Q: What does ML-r2SCAN give for monoclinic Ca3Fe6Pd3Rh22 (space group C2/m)?
A: The absorption cross section per unit volume of a small sphere in water from 700 to 1350 nm is 2.71 μm²/μm³.

Q: What does ML-r2SCAN give for cubic SrZnNiAu (space group F-43m)?
A: The absorption cross section per unit volume of a small sphere in water from 700 to 1350 nm is 5.75 μm²/μm³.